crystal	symmetry	system	theory	remark	result
a-(TiO2)0.61(ZrO2)0.29(HfO2)0.1	-	-	ML-r2SCAN+rVV10	a learned potential made the glass	density 5.03 g/cm³
Na24LiInAg6Cl32	P1	-	ML-r2SCAN+rVV10	-	hole mass 5.4 m_e
a-(WO3)0.6(TiO2)0.4	-	-	ML-r2SCAN+rVV10	a learned potential made the glass	formation energy -2.59 eV/atom
Sm2(TiN2)3 (10-1)	C2/m, No. 12	from the bulk band edges	ML-r2SCAN	4f levels left out	ionization energy 3.93 eV
Li(100) (Im-3m) on Y5Ge3(0001) (P63/mcm), fit 2	-	-	ML-r2SCAN+rVV10	this method failed a lab check	work of separation 1.56 J/m²
a-Y49Zr29N22 (at.%, mass density 2.903 g cm⁻³)	-	-	ML-r2SCAN+rVV10	a learned potential made the glass	Young's modulus 100 GPa
ErAl2Fe9 (01-18)	R-3m, No. 166	-	ML-r2SCAN	-	surface energy 2.09 J/m2
LaIn	Fdd2, No. 43	In and La on each other's sites, charge: 0	ML-r2SCAN	-	energy to exchange two nearby atoms 2.02 eV
YInO3(11-20) (P63cm) on K3P(0001) (P63/mmc)	-	-	ML-r2SCAN+rVV10	this method failed a lab check	work of separation 0.80 J/m²
SnTe(100) (Fm-3m) on Ge4As2Te7(0001) (R-3m)	-	-	ML-r2SCAN+rVV10	this method failed a lab check	work of separation 0.41 J/m²
In0.6875Ga0.3125As0.625P0.375/MgSe heterostructure, (110) orientation, at the in-plane lattice constant of GaSb	-	-	ML-HSE06 with spin–orbit coupling	this method failed a lab check	electron barrier from the first layer into the second 1.19 eV
K2LiVO4	Cmc21, No. 36	-	ML-r2SCAN	-	static dielectric constant 7.2
Bi2CrRhO6	R3, No. 146	-	ML-r2SCAN+U	-	predicted band gap 1.32 eV
a-Zr0.45Si0.26Y0.2Al0.09O1.087N0.512	-	-	ML-r2SCAN with HSE06's shift	a learned potential made the glass; this method failed a lab check	predicted Tauc gap 3.77 eV
P42/mmc PtS(101) on Pnnm InS(101)	-	-	ML-r2SCAN+rVV10 with HSE06 band edges	-	valence offset (film less substrate) 0.34 eV
Ba5Si2N6	P212121, No. 19	point defect P_Si	ML-HSE06	further charges may be stable	transition level above valence band (+1/0) 2.40 eV
Cu4I3Br	Pm, No. 6	-	ML-r2SCAN	-	electronic permittivity by r2SCAN 5.58
a-Ba0.37Si0.34B0.29O0.431N0.703	-	-	ML-r2SCAN with HSE06's shift	a learned potential made the glass; this method failed a lab check	predicted Tauc gap 3.82 eV
a-Al12As54S34 (at.%)	-	-	ML-r2SCAN+rVV10	a learned potential made the glass	Young's modulus 29.4 GPa
a-(Ta2O5)0.74(Ga2O3)0.26	-	-	ML-r2SCAN	a learned potential made the glass	static dielectric constant 15.4
SrLi8Zn3Pb4O16	P1, No. 1	-	ML-GW (G0W0@r2SCAN)	-	predicted band gap 2.70 eV
HfOs/SiGe(001) Schottky contact	-	-	ML-r2SCAN	-	interface energy 1.09 J/m²
R3c BiFeO3(11-20) on Pn-3m Ag2O(110), fit 2	-	-	ML-r2SCAN+rVV10 with HSE06 band edges	-	valence offset (film less substrate) -1.00 eV
Na6O(SeO3)2	R-3m	-	ML-DD-r2SCANH with spin-orbit coupling	-	predicted band gap 6.49 eV
RbP12H18OsBr8	P1, No. 1	-	ML-r2SCAN+rVV10	-	hole mass 12.4 m_e
La8Al7GaCu16	P3m1	-	ML-r2SCAN	-	shear modulus 29.4 GPa
Nb8Ga3CuPd	Fmmm, No. 69	-	ML-r2SCAN	-	bulk modulus 178 GPa
Zr2Ti3Si4	Pnma, No. 62	-	ML-r2SCAN	-	predicted band gap 0.00 eV
YHf5	P-62m, No. 189	-	ML-r2SCAN	-	predicted band gap 0.00 eV
a-Zr11Mg10B65P14 (at.%)	-	-	ML-r2SCAN	a learned potential made the glass; the modulus is about 15% above a fully relaxed glass's	Young's modulus 166 GPa
ZnSe/ZnS0.1875Se0.8125 heterostructure, (001) orientation, at the in-plane lattice constant of GaAs	-	-	ML-HSE06 with spin–orbit coupling	this method failed a lab check	electron barrier from the first layer into the second 0.02 eV
Pt in the Al matrix (T = 850 K)	-	-	ML-r2SCAN	-	free energy of segregation to grain boundaries -0.55 eV